# Learned estimates of DFT results for materials that may not exist (not first-principles results)

The (110) surface of LaPtO3 (Pbcm) was studied in ML-r2SCAN, where its surface energy equals 0.82 J/m². Nd on Ag's site in AgGaO2 (R-3m) was studied in ML-r2SCAN with HSE06 band edges (remark: further charges may be stable; 4f levels left out), where its transition level above valence band (+1/0) equals 2.00 eV. Within ML-r2SCAN with HSE06's shift, a-Sb$_{17}$Te$_{69}$Se$_{14}$ (remark: a learned potential made the glass; this method failed a lab check) is found to have a predicted Tauc gap of 0.55 eV. Within ML-HSE06 with spin–orbit coupling, the junction between Al$_{0.5625}$In$_{0.4375}$Sb and In$_{0.5625}$Al$_{0.4375}$As$_{0.3125}$Sb$_{0.6875}$, pseudomorphic on In$_{0.5}$Ga$_{0.5}$As(001) (remark: this method failed a lab check) is found to have a hole barrier from the first layer into the second of 0.19 eV. Within ML-r2SCAN, tetragonal CaCdO$_{2}$ (I4$_{1}$/amd) is found to have a bulk modulus of 128 GPa. Within ML-r2SCAN+U, LiCoBr2F (P-1) is found to have a shear modulus of 11.3 GPa. Within ML-r2SCAN+rVV10 with HSE06 band edges, Mg(0001) deposited on CaWO$_{4}$(112) is found to have an electron barrier of 0.66 eV. Within ML-r2SCAN+U, triclinic BaZnCo$_{2}$F$_{8}$ (P$\bar{1}$) is found to have a bulk modulus of 57 GPa.